Estimated by a model fitted to DFT

Q: What does ML-estimated r2SCAN+rVV10 give for a film of orthorhombic Sr3As4(110) on tetragonal Ga2Te5(121)?
A: The work of separation is 0.7 J/m2.

Task: estimate the ML-estimated r2SCAN+rVV10 result for a film of rhombohedral PtCoO2(0001) on tetragonal Bi2O2Se(101) (remark: this method failed a lab check: work of separation).
Answer: work of separation 2.8 J/m2

Task: estimate the ML-estimated r2SCAN+rVV10 result for a film of cubic Ca(100) on orthorhombic Bi2TeO5(100) (remark: this method failed a lab check: work of separation).
Answer: work of separation 1.63 J/m2

Q: What does ML-estimated r2SCAN+rVV10 give for a film of orthorhombic YSi(010) on tetragonal CdSnP2(110) (remark: this method failed a lab check: work of separation)?
A: The work of separation is 1.71 J/m2.

Q: What does ML-estimated r2SCAN+rVV10 give for Au(111) on ZnTiO3(10−14) (ilmenite structure) (remark: this method failed a lab check: a work of adhesion's change between two substrates)?
A: The work of separation is 0.73 J/m2.

Q: What does ML-estimated r2SCAN+rVV10 give for P-3m1 ZrTe2(0001) on R3c Ag3AsS3(11-20) (remark: this method failed a lab check: work of separation)?
A: The work of separation is 0.35 J/m2.

Q: What does ML-estimated r2SCAN+rVV10 give for P4/mmm NbIr(101) on Ibam Ba2ZnAs2(010) (remark: this method failed a lab check: work of separation)?
A: The work of separation is 1.68 J/m2.

Task: estimate the ML-estimated r2SCAN+rVV10 result for R-3m PdCoO2(01-12) on P63/mmc WS2(0001) (remark: this method failed a lab check: work of separation).
Answer: work of separation 0.55 J/m2